Machine-learning estimates, not calculations

Calculations on Ag replacing a Si atom paired with Ag in place of one Si atom in diamond cubic Si with ML-predicted HSE06 yield an association energy for Ag_Si(0) + Ag_Si(+1) → Ag_Si–Ag_Si(+1) of 1.63 eV. With surrogate HSE06, we obtain for a C_Ga substitution paired with Y substituting for Ga in wurtzite GaN [P63mc] a binding energy with the Fermi level at the conduction band's bottom of 0.75 eV. Calculations on an extra F atom between lattice sites next to the Re-on-Zn substitution in wurtzite ZnO [P63mc] with ML-estimated HSE06 yield a binding energy (attraction positive) for Re_Zn(+3) + F_i(-1) → Re_Zn–F_i(+2) of 1.55 eV. Calculations on a Se atom occupying an O site beside substitutional Fe on the Al sublattice in α-Al2O3 [R-3c] with estimated HSE06 (remark: shallow levels aren't counted) yield a transition level below conduction band (+1/0) of 5.9 eV. With ML-HSE06, we obtain for the Ti_Ga substitutional defect immediately neighbouring an extra Na atom between lattice sites in β-Ga2O3 [C2/m] an energy lowering upon pairing, Ti_Ga(0) + Na_i(+1) → Ti_Ga–Na_i(+1) of 0.04 eV. Calculations on the Mo_Hf-S_O complex in monoclinic HfO2 with ML-predicted HSE06 yield a fixed-charge binding energy (q = +6) of -1.5 eV. With estimated HSE06, we obtain for the first-neighbour pair formed by the Mg_Al substitutional defect and one Mg atom in place of a host Al atom in zinc-blende AlAs [F-43m] a binding energy (attraction positive) for Mg_Al(-1) + Mg_Al(-1) + 2 h⁺ → Mg_Al–Mg_Al(0) of -0.06 eV. Calculations on Y on the Sc site paired with a Sc vacancy, q = -3 in bixbyite Sc2O3 with ML-r2SCAN yield a hopping barrier for long-range diffusion of 2.75 eV.